Estimates, from a fitted model

Columns: ML-estimated heat of formation [eV atom⁻¹]; ML-estimated bulk modulus [GPa]; ML-estimated melting temperature T_m [K]; ML-estimated hardness [GPa]; ML-estimated thermal conductivity [W m⁻¹ K⁻¹]
Er2NBr3 is -2.1 32 1328 2.48 2.05
Yb5Si3 is -0.71 58 1594 3.79 1.83
HfZn7P4Br6 is -0.9 32 1080 2.62 1.38
Cd0.48Zn0.52Se is -0.78 58 1469 1.16 3.55
NdLiCoF7 is -3.2 60 1072 3.15 1.73
NbAl1.64Cu0.36 is -0.45 150 1805 9.4 21.0
LaCl3O9 is -0.79 34 598 1.72 1.78
Gd7ReO14 is -3.4 140 2220 8.3 2.27
CoSbO4 is -1.5 200 1657 12.4 16.5
La0.85Er0.15CoO2.992 is -2.6 160 1976 10.1 3.70
NiTe2S5 is -0.15 23 700 1.88 2.00
Zn3Al2(GeS4)3 is -0.9 47 1240 4.47 1.87
P6/mmm ZrBa2 is 0.08 16 1027 0.84 3.95
BWN is -0.56 390 2428 28.2 53
LiPr2 is -0.04 25 865 0.74 8.8
Be3P2 is -0.49 100 1981 9.0 19.6